Estimated by a model fitted to DFT

Within ML-r2SCAN+rVV10, Fm-3m LuS(100) on F-43m BN(111)B (remark: this method failed a lab check: work of separation) is found to have a work of separation of 2.46 J/m².
Within ML-r2SCAN+rVV10, a SrAg5(11-21)/InNbO4(010) junction (remark: this method failed a lab check: work of separation) is found to have a work of separation of 1.33 J/m².
an Ir(100)/Hf2Te(001) junction was studied in ML-r2SCAN+rVV10, where its work of separation equals 3.11 J/m².
La(001) on C-terminated antiperovskite-type Ti3AlC(111) was studied in ML-r2SCAN+rVV10 (remark: this method has passed no lab check, and failed one on pairs that react), where its work of separation equals 3.04 J/m².
Within ML-r2SCAN+rVV10, Fm-3m CaS(100) on P-62m SrP(10-10) is found to have a work of separation of 0.81 J/m².
Within ML-r2SCAN+rVV10, a Hf3AlN(010)/SiO2(101) (P4_12_12) junction (remark: this method failed a lab check: work of separation) is found to have a work of separation of 2.8 J/m².
a PtSi(100)/Ag2SeO4(001) junction was studied in ML-r2SCAN+rVV10 (remark: this method failed a lab check: work of separation), where its work of separation equals 2 J/m².
Pt3Sn(111) on GeO2(0001) (quartz type) was studied in ML-r2SCAN+rVV10 (remark: this method failed a lab check: a work of adhesion's change between two substrates), where its work of separation equals 0.5 J/m².
Within ML-r2SCAN+rVV10, P63/mcm Ti5Si3(10-10) on P42/n Nb3Si(110) is found to have a work of separation of 4.73 J/m².
an YbIn(110)/TaO2(100) junction was studied in ML-r2SCAN+rVV10, where its work of separation equals 1.3 J/m².
Within ML-r2SCAN+rVV10, a PtSi(101)/VTc(111) junction is found to have a work of separation of 4.17 J/m².
Within ML-r2SCAN+rVV10, a NbSi2(10-10)/AgSbF6(110) junction (remark: this method failed a lab check: work of separation) is found to have a work of separation of 2.91 J/m².
Within ML-r2SCAN+rVV10, Ce(001) on orthorhombic perovskite-type LaInO3(100) (remark: this method failed a lab check: a work of adhesion's change between two substrates) is found to have a work of separation of 2.81 J/m².
a TaGe2(10-11)/Rh(110) junction was studied in ML-r2SCAN+rVV10, where its work of separation equals 4.69 J/m².
Within ML-r2SCAN+rVV10, a Hf(10-10)/SrCaSi(001) junction (remark: this method failed a lab check: work of separation) is found to have a work of separation of 1.75 J/m².
a Ni3Sn4(001)/Ag(111) junction was studied in ML-r2SCAN+rVV10, where its work of separation equals 1.82 J/m².